| compound | space group | case | theory | remark | result |
|---|---|---|---|---|---|
| Mg6N9NbSb2 | C2/m, No. 12 | Nb self-interstitial (Nb_i), defect formation energy minimized over growth conditions | ML-r²SCAN with HSE06 band edges | further charges may be stable | formation energy with Fermi level in mid gap 6.23 eV |
| sodium lithium aluminum sulfide NaLi2AlS3 | Pnma, No. 62 | N dopant on a S site (N_S) | an ML model of the study of a defect (r²SCAN, against HSE06's band edges) | further charges may be stable | defect's formation energy in mid-gap, under the growth that favours it 1.63 eV |
| AuB2CuSe4 | I-4, No. 82 | Cu vacancy defect (Vac_Cu), defect formation energy minimized over growth conditions | ML-r²SCAN+rVV10 with HSE06 band edges | further charges may be stable | formation energy with Fermi level in mid gap -0.69 eV |
| sodium copper titanium sulfide NaCuTiS3 | Pnma, No. 62 | Si dopant on a Ti site (Si_Ti), defect formation energy minimized over growth conditions | ML-r²SCAN with HSE06 band edges | further charges may be stable | formation energy with Fermi level in mid gap 0.84 eV |